Rough figures, taken from calculations and perturbed at random.

Property: valence band offset Ev(first layer) − Ev(second layer); system: a Ga₀.₂₅Al₀.₇₅Sb/InAs heterostructure on GaSb(001); approximate HSE06 + spin-orbit coupling value: about 0.5 eV.
Density functional theory with approximate r²SCAN with HSE06 band edges puts the barrier height ΦBp for Y3Si5 on Si(001), with segregated Pt (remark: this method failed its lab check) at about 1.01 eV.
For a β-Ga₁.₅Al₀.₅O₃/β-AlGaO₃ heterostructure on β-Ga₂O₃(2̄01), approximate dielectric-dependent hybrid + spin-orbit coupling gives the conduction band offset Ec(second layer) − Ec(first layer) as 0.48 eV.
For the ideal work of separation (W_sep) for P212121 GeF2(100) on R-3c CaCO3(10-14), the approximate r²SCAN+rVV10 value is about 0.21 J m-2.
Using approximate r²SCAN, we find that the energy of segregation from the silicon interior to the interface for lead occupying Ge or Si lattice sites at the interface of Si₀.₇₅Ge₀.₂₅ on (110)-oriented silicon (areal density 0.6 × 10¹⁴ cm⁻²) (remark: the alloy is an ordered stand-in) is about -0.1 eV.
Result for the Be–vacancy pair moving on the Ga sublattice in GaSb (-4 charge state) (remark: The guest and the vacancy have formal charges of one sign, so they may repel, and be kept together only by the definition), approximate r²SCAN level, highest saddle-point energy for solute jumps: about 1.13 eV.
The approximate PBE0 functional places the (3-/2-) charge transition level above the VBM for the complex formed by a Ta substitutional on Hf and a Sr substitutional on Hf (Ta_Hf–Sr_Hf) in HfO₄Zr (Pc, ordered alloy structure) at 5.8 eV.
Approximate r²SCAN predicts the Arrhenius activation energy for diffusion for the Mo–vacancy pair moving on the Nb sublattice in Nb to be 4.14 eV.
For the complex formed by an O monovacancy and a F substitutional on O (V_O–F_O) in HfO₄Si (I4₁/amd) (remark: the host may rearrange around F_O(-1)), the approximate HSE binding energy Eb ((F_O–V_O)[-] formed from F_O[-] + V_O[0], energy released on pairing) is 0.30 eV.
[approximate HSE] The impurity segregation energy (interface minus bulk Si₀.₅Ge₀.₅) for aluminum occupying Ge or Si lattice sites at the interface of Si₀.₅Ge₀.₅ on (001)-oriented silicon (areal density 1.69 × 10¹⁴ cm⁻²) (remark: the alloy is an ordered stand-in) is 0.03 eV.
Modelling the complex formed by a Si monovacancy and an O monovacancy (V_Si–V_O) in HfO₄Si (I4₁/amd) (remark: the host may rearrange around v_O–v_Si(+1); v_O–v_Si can rearrange into a lower defect; v_Si can rearrange into a lower defect) with approximate PBE0, one finds that the binding energy Eb ((V_O–V_Si)[+] formed from V_O[2+] + V_Si[-], energy released on pairing) is 4.2 eV.
Approximate r²SCAN predicts the energy of segregation from the germanium interior to the interface for interstitial lithium at the interface of germanium grown on (001)-oriented silicon (areal density 0.84 × 10¹⁴ cm⁻²) to be -0.09 eV.
